Surrogate-model predictions

estimated r2SCAN+rVV10 gives cubic PtSn2(110) on bcc V(110) a work of separation of 3.1 J/m².
estimated r2SCAN+rVV10 gives the orthorhombic perovskite-type LaGaO3(100)–Pd(111) interface (remark: this method failed a lab check: a work of adhesion's change between two substrates) a work of separation of 1.42 J/m².
estimated r2SCAN+rVV10 gives orthorhombic Na2PtO2(001) on cubic SnTe(110) a work of separation of 0.49 J/m².
estimated r2SCAN+rVV10 predicts that Cmcm CrB(010) on P21/c Co2Al9(001) has a work of separation of 4.77 J/m².
estimated r2SCAN+rVV10 gives monoclinic Ga2Se3(010) on cubic La2Hf2O7(110) a work of separation of 0.78 J/m².
estimated r2SCAN+rVV10 predicts that orthorhombic Ca3SiO(001) on rhombohedral SrCN2(01-12) has a work of separation of 0.91 J/m².
estimated r2SCAN+rVV10 gives D03 Fe3Si(100) on cubic Si(110) (remark: this method failed a lab check: work of separation) a work of separation of 3.84 J/m².
estimated r2SCAN+rVV10 predicts that Pb(111) on Ta-ended TaN(0001) (tungsten carbide structure) (remark: this method has passed no lab check, and failed one on pairs that react) has a work of separation of 2.97 J/m².